Machine-learning estimates, not calculations

ZnTe (space group F-43m), B on interstitial sites carrying total charge +3, zinc-blende by estimated HSE06 -> activation energy for migration 1.03 eV
Ni, Se substituting Ni and migrating via a Ni vacancy, fcc by surrogate r2SCAN -> migration enthalpy 1.31 eV
YF3, interstitial Zr atom in the +4 charge state, orthorhombic by ML-predicted r2SCAN -> migration barrier 2.32 eV
ZrN (space group Fm-3m), Nb_Zr–V_Zr complex, rock-salt by surrogate r2SCAN -> migration barrier 4.44 eV
ZnSe, Zn-site Ti with an adjacent Zn vacancy carrying total charge -1, zinc-blende by estimated HSE06 -> migration barrier 1.53 eV
HfZrO4, mobile interstitial Cu carrying total charge +2, ordered ferroelectric by ML-predicted r2SCAN -> migration energy 1.72 eV
Cu2O (space group Pn-3m), Mn interstitial, q = 0, cuprite by surrogate r2SCAN -> migration barrier 0.52 eV
tetragonal ZrO2, Fe in interstitial configuration, q = 0 by ML-estimated r2SCAN -> migration energy 1.39 eV
Sc2O3 (space group Ia-3), Cl_O bound to a nearest-neighbour O vacancy in the +1 charge state, bixbyite by ML-estimated r2SCAN -> migration barrier 3.57 eV
GaSb (space group F-43m), migration of interstitial S, zinc-blende, charge +2 by ML-estimated r2SCAN -> migration barrier 0.96 eV
ZnS (space group F-43m), interstitial Si atoms in charge state +4, zinc-blende by ML-r2SCAN -> long-range migration barrier 2.02 eV
Ga2O3, Cr in interstitial configuration carrying total charge +2, β-phase by ML-estimated HSE06 -> migration energy 0.72 eV
SiC, H_C–V_C pair, q = -1, 4H by ML-predicted HSE06 -> energy barrier for diffusion (excluding formation) 3.4 eV
AlN (space group P63mc), As migration by the vacancy mechanism, wurtzite, on N's site, paired with a vacancy of N, charge +3 by ML-predicted r2SCAN -> long-range migration barrier 3.3 eV
BN (space group P63/mmc), interstitial Au atoms in charge state 0, hexagonal by estimated r2SCAN -> migration barrier 0.25 eV
bulk 2H-tungsten(IV) selenide, vanadium diffusing interstitially, 2+ charge state by ML-r2SCAN -> migration barrier 1.52 eV